# Surrogate-model predictions for materials that may not exist

## Tl$_2$HfS$_2$ (R$\bar{3}$m)
ML-HSE06 results
predicted band gap: 0.00 eV